Estimates for ideal, clean interfaces

* ZrS(001) [P4/nmm]/Ta$_{3}$Al$_{2}$C(100) [P4$_{1}$32] interface: ML-estimated r2SCAN+rVV10 work of separation 1.87 J/m²
* Im-3m Ta(100) on P-4m2 InGaSb2(100) [zincblende (110)]: ML-estimated r2SCAN+rVV10 (remark: this method failed a lab check: work of separation) work of separation 2.78 J/m²
* SnO$_{2}$(100) [P4$_{2}$/mnm]/LaScO$_{3}$(001) [Pnma] interface: ML-estimated r2SCAN+rVV10 work of separation 2.85 J/m²
* Pm-3m TiRu(110) on P3221 SiO2(10-10): ML-estimated r2SCAN+rVV10 (remark: this method failed a lab check: work of separation) work of separation 3.33 J/m²
* MgAu(111) [Pm$\bar{3}$m]/BaMoO$_{3}$(110) [Pm$\bar{3}$m] interface: ML-estimated r2SCAN+rVV10 work of separation 1.19 J/m²
* V$_{3}$B$_{2}$(100) [P4/mbm]/Cr(110) [Im$\bar{3}$m] interface: ML-estimated r2SCAN+rVV10 work of separation 5.09 J/m²
* PtS$_{2}$(0001) [P$\bar{3}$m1]/BaTe$_{2}$(100) [I4/mcm] interface: ML-estimated r2SCAN+rVV10 work of separation 0.38 J/m²
* ScSi(010) [Cmcm]/Na(100) [Im$\bar{3}$m] interface: ML-estimated r2SCAN+rVV10 work of separation 0.74 J/m²
* Ni$_{3}$Si(110) [Pm$\bar{3}$m]/YNi$_{2}$(110) [Fd$\bar{3}$m] interface: ML-estimated r2SCAN+rVV10 work of separation 4.9 J/m²
* Bi$_{2}$TeO$_{6}$(110) [Cmce]/Bi$_{2}$MoO$_{6}$(110) [Pca2$_{1}$] interface: ML-estimated r2SCAN+rVV10 work of separation 0.98 J/m²
* HfB$_{2}$(10$\bar{1}$1) [P6/mmm]/WSi$_{2}$(101) [I4/mmm] interface: ML-estimated r2SCAN+rVV10 work of separation 4.61 J/m²
* ZrC(100) [Fm$\bar{3}$m]/NaI(100) [Fm$\bar{3}$m] interface: ML-estimated r2SCAN+rVV10 (remark: this method failed a lab check: work of separation) work of separation 0.39 J/m²
* MgI$_{2}$(0001) [P$\bar{3}$m1]/PbI$_{2}$(0001) [P6$_{3}$mc] interface: ML-estimated r2SCAN+rVV10 work of separation 0.15 J/m²
* P-62m TaN(11-20) on Cmce LaOS(201): ML-estimated r2SCAN+rVV10 (remark: this method failed a lab check: work of separation) work of separation 1.23 J/m²
* Rh(100) [Fm$\bar{3}$m]/PtSb(10$\bar{1}$0) [P6$_{3}$/mmc] interface: ML-estimated r2SCAN+rVV10 work of separation 2.98 J/m²
* Fm-3m Co2FeGa(111) on Cmcm Fe3Al2Si4(010): ML-estimated r2SCAN+rVV10 work of separation 4.69 J/m²
* Ni$_{3}$N(0001) [P6$_{3}$22]/AlP(111)A [F$\bar{4}$3m] interface: ML-estimated r2SCAN+rVV10 (remark: this method failed a lab check: work of separation) work of separation 2.96 J/m²
* Fm-3m ThSe(100) on P-3m1 CaMg2N2(0001): ML-estimated r2SCAN+rVV10 (remark: this method failed a lab check: work of separation) work of separation 1.04 J/m²
* ZrGe$_{2}$(010) [Cmcm]/CaAg(010) [Cmcm] interface: ML-estimated r2SCAN+rVV10 work of separation 1.95 J/m²
* ZrGe(001) [Pnma]/MgAu(110) [Pm$\bar{3}$m] interface: ML-estimated r2SCAN+rVV10 work of separation 1.8 J/m²
* Co$_{2}$FeAl(110) [Fm$\bar{3}$m]/Sb$_{2}$AsS$_{2}$(20$\bar{1}$) [C2/m] interface: ML-estimated r2SCAN+rVV10 (remark: this method failed a lab check: work of separation) work of separation 1.63 J/m²
* YI$_{3}$(0001) [R$\bar{3}$]/BN(0001) [P6$_{3}$/mmc] interface: ML-estimated r2SCAN+rVV10 work of separation 0.24 J/m²
* ThTe(100) [Pm$\bar{3}$m]/MnPt(101) [P4/mmm] interface: ML-estimated r2SCAN+rVV10 work of separation 3.34 J/m²
* InBi(001) [P4/nmm]/HfH$_{2}$(112) [I4/mmm] interface: ML-estimated r2SCAN+rVV10 work of separation 1.12 J/m²